Properties predicted by machine learning for real and hypothetical materials (not simulated directly).

With ML-r²SCAN+rVV10, we obtain for 2L-MoOCl3 (remark: this method failed a lab check) an interlayer separation energy of 0.189 J m-2.